# Predictions of a model fitted to DFT for possibly hypothetical materials (not calculations)

ordered AgBiSe₀.₅S₁.₅ (space group C2, No. 5), selenium vacancy (V_Se) | ML-DD-RSH-CAM (remark: further charges may be stable) | acceptor level (0/-1) above E_v: 0.99 eV